These calculated values have been blurred a little, so none is exact

[approximate HSE06] sapphire (Al2O3), Ti occupying one Al site and one Ga atom in place of a host Al atom side by side: distance of the -1/-3 level below the conduction band = 0.35 eV
[approximate HSE06] monoclinic HfO2, nearest-neighbor pair of Al on the Hf site and Al at a Hf site (remark: the host may rearrange around Al_Hf–Al_Hf(+2); a lower state of Al_Hf–Al_Hf(+2) may be missing): transition level above valence band (+2/0) = 0.75 eV
[approximate HSE06] α-GaN, nearest-neighbour configuration of Ge on the Ga sublattice and the O_N substitutional defect: charge-neutral pair binding energy = 0.08 eV
[approximate HSE06] β-Ga2O3, S on O's site next to a vacancy of Ga (remark: S_O–v_Ga(+5) may not be converged; S_O–v_Ga(+3) can rearrange into a lower defect; S_O–v_Ga can rearrange into a lower defect): transition level for +5/+3 relative to the VBM = 1.2 eV
[approximate r2SCAN] 3C-SiC, In_int with charge +3: rate-limiting migration barrier (in all three dimensions) = 3.1 eV
[approximate HSE06] monoclinic ZrO2, Mg on the Zr site next to Mg in place of one Zr atom (remark: the host may rearrange around Mg_Zr–Mg_Zr(0)): complex binding energy for total charge 0 = 1.15 eV
[approximate r2SCAN] zinc-blende GaSb, Ta_i in the +1 charge state, unpaired electrons: 2 (remark: The search reached its limit of time before it had tried every likely hop, so a lower path is likelier than usual): hopping barrier for long-range diffusion (in all three dimensions) = 1.66 eV
[approximate r2SCAN] GaAs [F-43m], Se_As + V_As complex with charge -2, zinc-blende: migration barrier (in all three dimensions) = 3.24 eV
[approximate HSE06] α-quartz SiO2 [P3221], single H interstitial as a nearest neighbour of the P_Si substitutional defect (remark: the host may rearrange around P_Si–H_i(-2)): stabilization energy of the pair in P_Si(-1) + H_i(-1) → P_Si–H_i(-2) = -0.11 eV
[approximate HSE06] diamond cubic Si [Fd-3m], nearest-neighbor pair of a H atom at an interstitial site and Bi in place of one Si atom (remark: at or just beyond a band edge in HSE06): +2/0 thermodynamic level (from VBM) = 0.45 eV